| Compound | Space group | System | Method | Remark | Result |
|---|---|---|---|---|---|
| BBiMnY₂ | No. 123 | - | ML-r2SCAN | - | G-modulus 52 GPa |
| AgGaTe₃Zn | No. 8 | Gd_Zn | ML-r2SCAN+rVV10 with HSE06 band edges | further charges may be stable; 4f levels left out | transition level ε(1+/0) measured from the VBM 0.93 eV |
| Td-WTe₂/1L ZrNCl contact | - | - | ML-r2SCAN+rVV10 with HSE06 band edges | this method failed a lab check | n-type barrier height 0.21 eV |
| YF₃(111) covered by Pt₃Sn(111) | - | - | ML-r2SCAN+rVV10 with HSE06 band edges | - | n-type barrier height 4.79 eV |
| LaPd₃ in contact with ZnO(101̄0) | - | - | ML-r2SCAN with HSE06 band edges | this method failed a lab check | n-type barrier height -0.31 eV |
| SnO(001) covered by Cr(110) | - | - | ML-r2SCAN+rVV10 with HSE06 band edges | - | n-type barrier height -0.18 eV |
| α-cristobalite-type SiO₂(111) covered by Ag(001) | - | - | ML-r2SCAN+rVV10 | this method failed a lab check | ideal work of separation 0.61 J/m^2 |
| LaO₉Sb₃ | No. 63 | Hf_Sb | ML-HSE06 | further charges may be stable | transition level ε(0/1−) measured from the VBM 0.78 eV |